Ag(001) in contact with TiSi-ended Mn5Si3-type Ti$_5$Si$_3$(10−11)
functional: ML-r2SCAN+rVV10
remark: this method failed a lab check
W$_{sep}$: 2.32 J m-2

rhombohedral Ca$_2$Mn$_3$Ge$_5$F$_{30}$ (R-3, no. 148)
functional: ML-r2SCAN
shear modulus: 18.9 GPa

Pd2AsO6 (P42/mnm), neutral O vacancy, O-rich
functional: ML-r2SCAN
energy of formation: 1.28 eV

Rh(001) in contact with berlinite-type AlPO$_4$(10−12)
functional: ML-r2SCAN+rVV10 with HSE06 band edges
n-type Schottky barrier: 3.21 eV

Fe$_3$Y/HfO$_2$
functional: ML-r2SCAN
remark: a learned potential made the glass
W$_{sep}$ (unrelaxed): 3.12 J m-2

hexagonal Zr (P6/mmm, no. 191), isolated S solute atom
functional: ML-r2SCAN
ΔH$_{sol}$ (elemental solute reference): -1.43 eV

orthorhombic MgVW (001) surface (Imma, no. 74)
functional: ML-r2SCAN
workfunction: 3.66 eV

LaGaHfO5 (C2/c)
functional: ML-r2SCAN
static dielectric constant ε$_0$: 22.2

monolayer PtS2 on ZrC(100)
functional: ML-r2SCAN+rVV10 with HSE06 band edges
remark: this method failed a lab check
n-type Schottky barrier: 0.60 eV

triclinic Mg$_4$Te$_2$S$_3$O$_3$ (001) surface (P-1, no. 2), from the bulk band edges
functional: ML-HSE06
ionisation energy: 5.36 eV

β-Lu$_{0.5}$Al$_{1.5}$O$_3$/β-Ga$_{0.75}$Al$_{1.25}$O$_3$ interface, (010) orientation, at the in-plane lattice constant of β-Al$_{1.25}$In$_{0.5}$Ga$_{0.25}$O$_3$
functional: an ML model of a dielectric-dependent hybrid with spin–orbit coupling
remark: this method failed a lab check
valence-band edge of the first layer above that of the second layer: 0.06 eV

Ni(001) in contact with SiC(10−10) (4H type)
functional: ML-r2SCAN+rVV10
remark: this method failed a lab check
W$_{sep}$: 3.75 J m-2

Co3In7 (Im-3m), (100) surface
functional: ML-r2SCAN
workfunction: 4.08 eV

LiAlSe2 (I-42d)
functional: ML-r2SCAN
shear modulus: 19.9 GPa

amorphous Si–Ca–O–N (34.7 at.% Si, 6.6 at.% Ca, 24.1 at.% O and 34.6 at.% N)
functional: ML-r2SCAN+rVV10
remark: a learned potential made the glass
formation energy E$_f$: -1.87 eV per atom

KSb$_{0.75}$Ta$_{0.25}$O$_3$/NaNbO$_3$ interface, (001) orientation, at the in-plane lattice constant of SrTiO$_3$
functional: an ML model of a dielectric-dependent hybrid with spin–orbit coupling
remark: this method failed a lab check
conduction-band edge of the second layer above that of the first layer: 0.37 eV

Sc2ReO5 (I4/m)
functional: ML-r2SCAN
m$_e$*: 1.99 mₑ

orthorhombic Hf$_2$GaRu (Cmcm, no. 63), neutral vacant Ru site, Ru-rich growth conditions
functional: ML-r2SCAN
energy of formation: 2.71 eV

monoclinic Ca$_2$Mg$_2$Bi$_3$ (C2/m, no. 12)
functional: ML-r2SCAN+rVV10
m$_e$*: 0.29 mₑ

YbNb8Bi3WO (Pm)
functional: ML-r2SCAN
estimated bandgap energy: 0.00 eV

monoclinic Mo$_3$(OH)I$_5$ (C2/c, no. 15)
functional: ML-HSE06
estimated bandgap energy: 2.39 eV

amorphous B–Bi–O (30 at.% B, 10 at.% Bi and 60 at.% O)
functional: ML-r2SCAN+rVV10
remark: a learned potential made the glass
density (d): 4.46 g cm⁻³

KErO2 (Pbam)
functional: ML-r2SCAN
hole effective mass m$_p$*: 2.80 mₑ

rhombohedral Ca$_4$Co$_2$PtAg (R-3m, no. 166)
functional: ML-r2SCAN
shear modulus: 24.9 GPa

trigonal Ge2In2Tb (#164)
functional: ML-r2SCAN
intrinsic resistivity at 300 K: 27.9 uOhm cm

BaSnF6 (R-3), Co on Sn's site
functional: ML-HSE06
remark: further charges may be stable
charge-state transition level (0/−) referenced to the VBM: 2.93 eV

monoclinic NaVAs$_2$O$_6$ (C2/c, no. 15)
functional: ML-r2SCAN+U
shear modulus: 30.4 GPa

tetragonal KNa$_2$SbSe$_4$ (I4mm, no. 107)
functional: ML-HSE06
estimated bandgap energy: 2.18 eV

monoclinic CuAuTa$_2$Se$_5$ (P2/m, no. 10)
functional: ML-r2SCAN+rVV10
shear modulus: 24.4 GPa

trigonal LaZr$_3$C$_2$ (0001) surface (P-3m1, no. 164)
functional: ML-RPBE
CO adsorption energy (RPBE): -2.32 eV

La3BeAlS7 (P63), Co on Al's site
functional: ML-HSE06
remark: further charges may be stable
charge-state transition level (0/−) referenced to the VBM: 0.39 eV

monoclinic MgMoO$_3$ (P2$_1$/m, no. 11)
functional: ML-r2SCAN+U
formation enthalpy: -2.38 eV per atom